Rough figures, taken from calculations and perturbed at random

approximate HSE06 predicts that Be hopping between interstitial positions in orthorhombic disilicon dinitride oxide (+2 charge state) has a [0 0 1] migration barrier of 1.07 eV.
approximate HSE06 gives F hopping between interstitial positions in wurtzite zinc(II) oxide (-1 charge state) a migration energy for two-dimensional diffusion in the (0 0 1) plane of 0.71 eV.
approximate r2SCAN predicts that P hopping between interstitial positions in zinc-blende boron monoarsenide (-1 charge state) has an E<sub>mig</sub> for 3D diffusion of 1.28 eV.
approximate r2SCAN predicts that V<sub>C</sub>-mediated B<sub>C</sub> diffusion in rock-salt tantalum monocarbide has an E<sub>mig</sub> for 3D diffusion of 4.54 eV.
approximate r2SCAN gives Cr hopping between interstitial positions in zinc-blende ZnS (+1 charge state, unpaired electrons: 5) an E<sub>mig</sub> for 3D diffusion of 0.24 eV.
approximate r2SCAN gives W hopping between interstitial positions in β-gallia (+6 charge state) (remark: r2SCAN's barrier changed by +0.30 eV from the smaller supercell to the larger, so it may not be converged in the cell's size; The r2SCAN search in 90 sites also met a path whose top is at only about 1.7 eV) a [0 1 0] migration barrier of 1.85 eV.
approximate r2SCAN gives O hopping between interstitial positions in wurtzite gallium(III) nitride (neutral) a migration energy for two-dimensional diffusion in the (0 0 1) plane of 1.53 eV.
approximate r2SCAN gives H hopping between interstitial positions in bulk 2H-tungsten disulphide (-1 charge state) (remark: r2SCAN's barrier changed by -0.10 eV from the smaller supercell to the larger, so it may not be converged in the cell's size) a migration energy for two-dimensional diffusion in the (0 0 1) plane of 0.75 eV.
approximate HSE06 predicts that Cl hopping between interstitial positions in bixbyite scandium(III) oxide (-1 charge state) (remark: In r2SCAN a form with the displaced host atom further from the guest, or the host further rearranged, lies up to 0.6 eV below the lowest compact form) has an E<sub>mig</sub> for 3D diffusion of 1.75 eV.